NbIr (100) [P4/mmm] on a Sb (0001) [R-3m] substrate / ML-r²SCAN+rVV10 (remark: this method failed a lab check) / separation work 2.7 J/m2
Pnma YScO3(100) on Fd-3m ZnAl2O4(110) / ML-r²SCAN+rVV10 (remark: this method failed a lab check) / separation work 3.0 J/m2